Surrogate-model predictions

When Cr hopping between interstitial positions in hexagonal silicon nitride (P63/m) (β-phase, neutral) is calculated with ML-HSE06 hybrid DFT, the migration barrier is 0.43 eV. We ran surrogate HSE06 hybrid DFT on the (Co_i + Mg_Ga) complex in zinc-blende gallium arsenide and found that its complex binding energy (positive if bound) for Mg_Ga′ + Co_i^• ⇌ (Mg_Ga–Co_i)^× is 0.47 eV. When the (Nb_Ga + Be_Ga) complex in wurtzite gallium nitride (P63mc) is calculated with surrogate HSE06 hybrid DFT (remark: shallow levels aren't counted), the (−/0) charge transition level below the CBM is 0.03 eV. We ran estimated HSE06 hybrid DFT on the (Sr_Al + S_N) complex in wurtzite aluminum nitride (remark: shallow levels aren't counted) and found that its donor ionization energy (0/+) is 4.72 eV. When the (Zn_Al + Be_Al) complex in alpha-alumina (R-3c) is calculated with ML-HSE06 hybrid DFT, the complex binding energy (positive if bound) for Be_Al^• + Zn_Al^× ⇌ (Be_Al–Zn_Al)^• is 0.5 eV. When the (Mn_i + B_In) complex in zinc-blende indium phosphide (F-43m) is calculated with estimated HSE06 hybrid DFT, the complex binding energy (positive if bound) for B_In^× + Mn_i^•• ⇌ (B_In–Mn_i)^•• is 0.39 eV. When the (Na_i + Y_Hf) complex in monoclinic hafnium oxide (P21/c) is calculated with ML-estimated HSE06 hybrid DFT (remark: shallow levels aren't counted), the (2−/−) charge transition level below the CBM is 0.03 eV. We ran ML-predicted HSE06 hybrid DFT on N on O's site next to interstitial Na in bixbyite In2O3 (Ia-3) and found that its complex binding energy (positive if bound) for N_O^••• + Na_i^• ⇌ (N_O–Na_i)^•••• is -1 eV. We ran ML-HSE06 hybrid DFT on diffusion of C-site Fe via C vacancies in hexagonal silicon carbide (P63mc) (4H, +3 charge state) and found that its migration barrier is 5.25 eV. When the (Si_Zn + Li_Zn) complex in zinc-blende ZnSe (F-43m) is calculated with ML-predicted HSE06 hybrid DFT, the complex binding energy (positive if bound) for Li_Zn′ + Si_Zn^•• ⇌ (Li_Zn–Si_Zn)^• is 0.84 eV. We ran ML-estimated r2SCAN meta-GGA on As hopping between interstitial positions in orthorhombic disilicon dinitride oxide (Cmc21) (orthorhombic, neutral) and found that its migration barrier is 0.66 eV. We ran ML-estimated HSE06 hybrid DFT on the (B_Zr + Al_Hf) complex in monoclinic ordered Hf0.5Zr0.5O2 (Pc) (an ordered alloy) and found that its complex binding energy (positive if bound) for Al_Hf^× + B_Zr^• ⇌ (Al_Hf–B_Zr)^• is 1.26 eV. We ran estimated HSE06 hybrid DFT on Al on Sc's site next to K on Sc's site in cubic Sc2O3 (Ia-3) and found that its complex binding energy (positive if bound) for neutral defects is 1.25 eV. When the (N_i + La_Ga) complex in monoclinic IGZO (P2/m) (an ordered alloy) is calculated with ML-HSE06 hybrid DFT (remark: shallow levels aren't counted), the (+/2+) charge transition level below the CBM is 1.97 eV. When the (Sn_Ti + Li_Ti) complex in rutile titanium dioxide (P42/mnm) is calculated with estimated HSE06 hybrid DFT, the complex binding energy (positive if bound) for Fermi level at the host's own trapped hole's level is 0.03 eV. We ran ML-estimated HSE06 hybrid DFT on the (Va_Sb + P_Sb) complex in cubic gallium antimonide (remark: shallow levels aren't counted) and found that its (−/+) charge transition level above the VBM is 0.37 eV. When diffusion of Si-site F via Si vacancies in cubic nickel disilicide (Fm-3m) (fluorite-type) is calculated with ML-r2SCAN meta-GGA, the migration barrier is 1.54 eV. When Mg on Si's site next to Ti on Zr's site in ZrSiO4 (I41/amd) is calculated with ML-predicted HSE06 hybrid DFT, the complex binding energy (positive if bound) for Mg_Si′′ + Ti_Zr′ ⇌ (Mg_Si–Ti_Zr)′′′ is -0.5 eV. We ran ML-predicted HSE06 hybrid DFT on the (N_i + W_La) complex in A-type lanthanum oxide (remark: shallow levels aren't counted) and found that its (2−/−) charge transition level above the VBM is 4.54 eV. When the (N_i + Ti_W) complex in tungstenite (tungsten disulfide) (P63/mmc) is calculated with surrogate HSE06 hybrid DFT (remark: shallow levels aren't counted), the acceptor ionization energy (−/0) is 0.37 eV. When the (Cl_O + As_O) complex in rutile germanium dioxide (P42/mnm) is calculated with surrogate HSE06 hybrid DFT, the complex binding energy (positive if bound) for As_O^••• + Cl_O^• ⇌ (As_O–Cl_O)^•••• is -0.4 eV. When diffusion of Zr-site Na via Zr vacancies in cubic zirconium nitride (Fm-3m) (rock-salt) is calculated with ML-predicted r2SCAN meta-GGA, the migration barrier is 3.78 eV. We ran ML-estimated HSE06 hybrid DFT on the (N_i + In_Ge) complex in zinc-blende Si0.5Ge0.5 (an ordered alloy) (remark: shallow levels aren't counted) and found that its (2−/−) charge transition level above the VBM is 1.05 eV. We ran ML-estimated HSE06 hybrid DFT on the (Zn_Y + Sn_Y) complex in cubic yttrium oxide and found that its complex binding energy (positive if bound) for neutral defects is 4 eV. When a vanadium interstitial defect adjacent to an Ag dopant on a Si site in tetragonal hafnium silicate (I41/amd) is calculated with ML-HSE06 hybrid DFT, the complex binding energy (positive if bound) for Ag_Si′′′ + vanadium_i′ ⇌ (Ag_Si–vanadium_i)′′′′ is -0.18 eV. We ran estimated HSE06 hybrid DFT on Ta hopping between interstitial positions in cubic cuprous oxide (Pn-3m) (cuprite, +5 charge state) and found that its migration barrier is 1.14 eV. When Se on Te's site next to interstitial O in ZnTe (F-43m) is calculated with estimated HSE06 hybrid DFT, the complex binding energy (positive if bound) for neutral defects is 0.25 eV. We ran ML-estimated HSE06 hybrid DFT on the (Co_i + Hf_Mg) complex in rock-salt magnesium oxide (remark: shallow levels aren't counted) and found that its (4+/5+) charge transition level above the VBM is 0.26 eV. We ran estimated HSE06 hybrid DFT on the (O_i + Cl_Ge) complex in diamond-cubic germanium (remark: shallow levels aren't counted) and found that its acceptor ionization energy (−/0) is 0.73 eV. When the (Nb_Sn + Mg_Sn) complex in rutile tin dioxide (P42/mnm) is calculated with ML-predicted HSE06 hybrid DFT (remark: shallow levels aren't counted), the (0/+) charge transition level above the VBM is 0.51 eV. When the (Y_Be + Si_Be) complex in wurtzite beryllium oxide is calculated with ML-HSE06 hybrid DFT (remark: shallow levels aren't counted), the (3−/−) charge transition level above the VBM is 8.51 eV. When the (N_O + Ba_Zr) complex in m-zirconia is calculated with ML-estimated HSE06 hybrid DFT (remark: shallow levels aren't counted), the (2+/3+) charge transition level above the VBM is 1.51 eV.